Machine-learning estimates, not calculations

a rhombohedral NaNO₃(0001)/tetragonal Ba₂TiSi₂O₈(100) junction was studied in ML-predicted r²SCAN+rVV10, where its ideal work of separation equals 0.79 J/m2.
Within ML-predicted r²SCAN+rVV10, a cubic Al(100)/cubic Co(100) junction is found to have an ideal work of separation of 4.32 J/m2.